Machine-learning estimates, not calculations

Fm-3m NdS(100) on Cmcm ScSi(010)
functional: estimated r2SCAN+rVV10
work of separation: 1.15 J m-2

Al(111) on PtSi(011) (MnP structure)
functional: estimated r2SCAN+rVV10
remark: this method has passed no lab check, and failed one on pairs that react
work of separation: 2.13 J m-2

cubic ZnSe(110)/cubic GaN(110) interface
functional: estimated r2SCAN+rVV10
work of separation: 0.79 J m-2

P63/mmc Tl(0001) on P63/mmc MgMoN2(0001)
functional: estimated r2SCAN+rVV10
remark: this method failed a lab check: work of separation
work of separation: 1.48 J m-2

P63/mmc V2AlC(0001) on Fm-3m BaTe(100)
functional: estimated r2SCAN+rVV10
remark: this method failed a lab check: work of separation
work of separation: 1.4 J m-2

orthorhombic BaAg2(112)/cubic YIr2(110) interface
functional: estimated r2SCAN+rVV10
work of separation: 2.51 J m-2

tetragonal TaO2(100)/corundum-type Cr2O3(0001) interface
functional: estimated r2SCAN+rVV10
remark: this method failed a lab check: work of separation
work of separation: 0.94 J m-2

cubic ZrRu(100)/tetragonal AgInS2(110) interface
functional: estimated r2SCAN+rVV10
remark: this method failed a lab check: work of separation
work of separation: 2.85 J m-2

hexagonal BaAg5(11-21)/tetragonal TiAl3(112) interface
functional: estimated r2SCAN+rVV10
work of separation: 1.97 J m-2

hexagonal Cr2AlC(10-10)/tetragonal PbTiO3(210) interface
functional: estimated r2SCAN+rVV10
remark: this method failed a lab check: work of separation
work of separation: 1.53 J m-2

cubic Mo3Ge(110)/cubic TmAu(110) interface
functional: estimated r2SCAN+rVV10
work of separation: 3.42 J m-2

rhombohedral KLaS2(0001)/trigonal CaI2(0001) interface
functional: estimated r2SCAN+rVV10
work of separation: 0.17 J m-2

CuZn(110) bonded to N-terminated δ-MoN-type MoN(11−20)
functional: estimated r2SCAN+rVV10
remark: this method has passed no lab check, and failed one on pairs that react
work of separation: 1.26 J m-2

monoclinic NdS2(010)/tetragonal BaSrTi2O6(110) [perovskite (100)] interface
functional: estimated r2SCAN+rVV10
work of separation: 1.14 J m-2

hexagonal Nb5N6(0001)/rhombohedral Ti8C5(0001) interface
functional: estimated r2SCAN+rVV10
work of separation: 2.33 J m-2

cubic ZrIr3(100)/face-centered cubic Rh(111) interface
functional: estimated r2SCAN+rVV10
work of separation: 5.36 J m-2